The (041) surface of Fe₂NiIr (space group Cmmm) was studied in ML-DFT (r2SCAN), where its surface formation energy equals 2.45 J/m^2.
Within ML-DFT (r2SCAN), the (100) surface of Ti4AlSb2 (space group I4/mcm) is found to have a surface formation energy of 1.32 J/m^2.
Within ML-r2SCAN+rVV10, the (103) surface of CuCdAuSiRh₄ (space group I4̄) is found to have a surface formation energy of 2.00 J/m^2.
Within ML-DFT (r2SCAN), the (001) surface of Cs₅SnP₃ (space group Pnma) is found to have a surface formation energy of 0.21 J/m^2.
Within ML-DFT (r2SCAN), the (20-21) surface of Zr7Ni2Ge5Sb (space group P-3m1) is found to have a surface formation energy of 1.56 J/m^2.
Within ML-DFT (PBEsol), the (111) surface of Ti4TaIr3 (space group Im-3m) is found to have a surface formation energy of 2.62 J/m^2.
The (010) surface of ScAl (space group Cmcm) was studied in ML-DFT (r2SCAN), where its surface formation energy equals 1.10 J/m^2.
Within ML-DFT (r2SCAN), the (101) surface of Ba₈Al₄Zn₂₄In₃Au (space group C2/m) is found to have a surface formation energy of 0.73 J/m^2.